Machine-learning estimates, not calculations

surrogate HSE06 gives Be on the Zr site next to Ti replacing a Zr atom in monoclinic ZrO2 a binding energy (positive if they attract) (Be_Zr(+1) + Ti_Zr(+1) → Be_Zr–Ti_Zr(+2)) of 0.35 eV.
estimated HSE06 gives Ag on Al's site next to Ga on O's site in alpha-Al2O3 (R-3c) a binding energy (positive if they attract) (Ag_Al(-2) + Ga_O(-2) → Ag_Al–Ga_O(-4)) of -0.94 eV.
estimated HSE06 predicts that the Sc_Cu-Cl_i complex in cuprite Cu2O has a charge-conserving binding energy for Sc_Cu(+2) + Cl_i(-1) → Sc_Cu–Cl_i(+1) of 1.28 eV.
ML-predicted HSE06 gives the Li_Zn substitutional defect paired with interstitial Co at nearest-neighbour distance in wurtzite ZnO a binding energy of the neutral pair of 3.31 eV.
ML-HSE06 predicts that tin replacing a silicon atom beside gallium substituting for silicon in SiGe, ordered as zinc blende (the real alloy is random) has a binding energy (Fermi level at the valence band's top) of -0.02 eV.
surrogate HSE06 gives interstitial Ni with interstitial K as its nearest neighbour in 2H-MoS2 a binding energy in the neutral charge state of -0.01 eV.
ML-estimated HSE06 gives N on C's site next to interstitial Na in 4H-SiC a binding energy at E_F = mid-gap of -0.52 eV.
ML-predicted HSE06 predicts that a complex of K at an interstitial site and Sb on the Ge sublattice at nearest-neighbour separation in diamond-cubic Ge (Fd-3m) has a binding energy (positive if they attract) (Fermi level at the conduction band's bottom) of -0.07 eV.
ML-predicted HSE06 predicts that a complex of a La atom occupying a Zn site and an O_i interstitial in crystalline InGaZnO4, with Ga and Zn ordered in rows has a E_B (neutral) of 0.6 eV.
ML-HSE06 gives F substituting for N and P substituting for Ga side by side in wurtzite GaN a binding energy (positive if they attract) (Fermi level at the conduction band's bottom) of 1.6 eV.
estimated HSE06 predicts that Be on Al's site next to interstitial Mn in rhombohedral LaAlO3 (R-3c) has a binding energy of the pair in charge state +1 of 1.24 eV.
surrogate HSE06 gives the Ag_B-Te_As pair in cubic BAs a binding energy of the complex formed via Ag_B(-1) + Te_As(+1) → Ag_B–Te_As(0) of 0.87 eV.
ML-HSE06 predicts that a V_Si vacancy paired with a N_i interstitial in low quartz (SiO2) has a complex binding energy for total charge -2 of 3.92 eV.
estimated HSE06 predicts that a complex of Ga replacing a C atom and N replacing a C atom in diamond has a stabilization energy of the pair in Ga_C(-1) + N_C(+1) → Ga_C–N_C(0) of 3.02 eV.
surrogate HSE06 predicts that Te occupying one N site adjacent to interstitial N in wurtzite AlN (P63mc) has a reaction energy gain for Te_N(+1) + N_i(-3) → Te_N–N_i(-2) of 2.48 eV.
ML-estimated HSE06 predicts that a nearest-neighbor pair of substitutional sodium on the indium sublattice and aluminum in place of one indium atom in zinc-blende InP (F-43m) has a charge-neutral pair binding energy of 0.17 eV.
ML-estimated HSE06 gives Si at a site normally held by Hf directly beside the In-on-Zr substitution in HfZrO4 (Pc) (an ordered alloy) a stabilization energy of the pair in In_Zr(-1) + Si_Hf(+1) → In_Zr–Si_Hf(0) of 0.44 eV.
estimated HSE06 predicts that a complex of a single O interstitial and the Al_Hf substitutional defect at nearest-neighbour separation in polar orthorhombic HfO2 has a binding energy (positive if they attract) (Al_Hf(-1) + O_i(+2) → Al_Hf–O_i(+1)) of 1.55 eV.
surrogate HSE06 gives F at an interstitial site directly beside interstitial Cu in zinc-blende GaAs a binding energy (positive if they attract) (between neutral defects) of 1.81 eV.
surrogate HSE06 predicts that the nearest-neighbour pair of a vacancy on the Ti sublattice and the Ca_Ti substitutional defect in tetragonal SrTiO3 has a complex binding energy for total charge -2 of 0.34 eV.
ML-estimated HSE06 predicts that a single Zr atom replacing Ti as a nearest neighbour of a single Fe interstitial in anatase TiO2 has an energy lowering upon pairing, Zr_Ti(0) + Fe_i(+3) → Zr_Ti–Fe_i(+3) of -0.04 eV.
surrogate HSE06 predicts that a Ni_i interstitial beside C in place of one N atom in cubic BN has a binding energy (positive if they attract) (Fermi level at mid-gap) of 1.64 eV.
ML-HSE06 gives the 1NN complex of an extra Li atom between lattice sites with Cl substituting for S in cubic ZnS a reaction energy gain for Cl_S(+1) + Li_i(+1) → Cl_S–Li_i(+2) of -0.4 eV.
ML-predicted HSE06 predicts that gallium at a tin site paired with phosphorus on the oxygen site in rutile SnO2 (P42/mnm) has a complex binding energy, Ga_Sn(-1) + P_O(0) → Ga_Sn–P_O(-1) of 0.64 eV.
ML-HSE06 predicts that a complex of rhenium in place of one hafnium atom and interstitial fluorine in hafnon, HfSiO4 has a fixed-charge binding energy (q = +1) of 1.15 eV.
ML-estimated HSE06 gives a Cu_In substitution paired with Ga in place of one In atom in bixbyite In2O3 a binding energy with the Fermi level at the host's own trapped hole's level of 0.11 eV.
ML-HSE06 predicts that the Zr_Be-Cr_i pair in wurtzite BeO (P63mc) has an energy released by the reaction Zr_Be(0) + Cr_i(-2) → Zr_Be–Cr_i(-2) of 2.43 eV.
ML-predicted HSE06 predicts that Ta at a site normally held by Si adjacent to the Zn-on-Si substitution in sinoite (Si2N2O) has an association energy for Ta_Si(+1) + Zn_Si(-2) → Ta_Si–Zn_Si(-1) of 1.8 eV.
ML-HSE06 predicts that an As atom occupying an O site paired with Ta in place of one Ga atom in β-Ga2O3 has a binding energy (Fermi level at the conduction band's bottom) of 0.43 eV.
estimated HSE06 gives a complex of Ca at a Ga site and a N atom at an interstitial site in In0.5Ga0.5As, with In and Ga in alternate (001) planes (the real alloy is mostly random) a binding energy (positive if they attract) (Fermi level at the conduction band's bottom) of 0.21 eV.
surrogate HSE06 predicts that niobium in place of one silicon atom paired with phosphorus in place of one silicon atom in β-Si3N4 has a reaction energy gain for Nb_Si(-1) + P_Si(-2) → Nb_Si–P_Si(-3) of 0.99 eV.
estimated HSE06 gives the Ni_i defect directly beside Pd substituting for Si in diamond cubic Si a binding energy for E_F pinned at the conduction band's bottom of 0.53 eV.